All results below come from a machine-learned surrogate that estimates what the named method would give; none is a calculation or measurement. Some random noise has been added.

Density functional theory with estimated hybrid DFT (HSE06) puts the interstitial detachment energy (cost of moving the added interstitial far from the cluster, all species neutral) for one Sc atom in an interstitial position bound to a monovacancy with one Te substituted in its first shell in Si (silicon) at about 3.20 eV.
Checked the estimated hybrid DFT (HSE06) E_bind for neutral pair from neutral constituents (energy released on pairing) for the Re-Be pair (ReSi–BeSi) in zinc-blende SiGe (alloy in an ordered configuration) and got 0.96 eV.
Modelling Co at a substitutional site next to the Fe interstitial in Si with estimated hybrid DFT (HSE06), one finds that the binding energy (positive if bound) for neutral pair from neutral constituents is about 2.4 eV.
The estimated hybrid DFT (HSE06) data give the association energy (neutral pair from neutral constituents, positive = bound) for the complex formed by a substitutional tungsten impurity and a substitutional ruthenium impurity in diamond-cubic germanium as about 1.17 eV.
The estimated hybrid DFT (HSE06) value of the association energy (neutral pair from neutral constituents, isolated defects minus complex) for the (Sc<sub>Si</sub> + F<sub>Si</sub>) complex in elemental silicon-I is 3.7 eV.
The neutral-interstitial binding energy for diamond-cubic Ge (Fd-3m) containing one Hf atom in an interstitial position attached to the Sb3V cluster, according to estimated hybrid DFT (HSE06), is 1.7 eV.
Estimated hybrid DFT (HSE06) puts the pair binding energy (neutral pair from neutral constituents, isolated defects minus complex) for a pair made of a Zn substitutional and Nb in an interstitial position (Zn_{Ge}–Nb_{i}) in diamond-cubic Ge (Fd-3m, #227) at 1.84 eV.
For Si-I containing an interstitial Co atom attached to a vacancy with three S on neighbouring lattice sites, the interstitial trapping energy (energy before capture minus energy after, neutral charge states throughout) at the estimated hybrid DFT (HSE06) level of theory is 1.6 eV.
With the estimated hybrid DFT (HSE06) functional, the total vacancy-dopant binding energy for a dopant-vacancy complex of composition ZnSi3V in diamond-cubic germanium (remark: all defects neutral) works out to 1.4 eV.
For a pair made of substitutional Sr and C at an interstitial site (Sr<sub>Ge</sub>–C<sub>i</sub>) in diamond-cubic germanium, the estimated hybrid DFT (HSE06) pair binding energy (neutral pair from neutral constituents, positive if bound) is about 2.4 eV.
Checked the estimated hybrid DFT (HSE06) incremental interstitial binding energy for the Li_i defect bound to a vacant site bordered by four S in substitutional positions in silicon (remark: all defects neutral) and got 0.94 eV.
In this work, the interstitial detachment energy (cost of moving the added interstitial far from the cluster, all species neutral) for interstitial Ag held at the vacancy-centred ZnV cluster in diamond cubic silicon at the estimated hybrid DFT (HSE06) level is 4.51 eV.
Next is Al at an interstitial site trapped by the Si2V cluster in diamond-cubic germanium (Fd-3m), where estimated hybrid DFT (HSE06) puts the interstitial binding energy (relative to the existing neutral cluster and a distant neutral interstitial, positive if bound) at 5.7 eV.
The short answer is that the estimated hybrid DFT (HSE06) binding energy (positive means attraction) for neutral pair from neutral constituents for the complex formed by substitutional cadmium on the germanium site and substitutional calcium on the silicon site in zinc-blende Si0.5Ge0.5 (F-43m, an ordered alloy) is 1.82 eV.
For the scandium–vacancy complex (Scᵢ–V_Ge) in zinc blende Si₀.₅Ge₀.₅ (F4̄3m, #216, ordered arrangement of the alloy atoms), estimated hybrid DFT (HSE06) gives the pairing energy (neutral pair from neutral constituents, positive if bound) as about 2.62 eV.
